Surrogate-model predictions

{"formula": "hexagonal V₂AlC (0001)/α-Co₂Si (001) junction", "xc": "ML-predicted r2SCAN+rVV10", "ideal work of separation [J m-2]": 5.3}
{"formula": "cubic TaC (100)/monoclinic BiO₂ (111) junction", "xc": "ML-predicted r2SCAN+rVV10", "remark": "this method failed a lab check: work of separation", "ideal work of separation [J m-2]": 3.6}
{"formula": "tetragonal Mo₂B (211)/body-centered cubic Li (110) junction", "xc": "ML-predicted r2SCAN+rVV10", "ideal work of separation [J m-2]": 2.3}
{"formula": "CrB-type TaB (010)/B2 NdZn (110) junction", "xc": "ML-predicted r2SCAN+rVV10", "ideal work of separation [J m-2]": 3.6}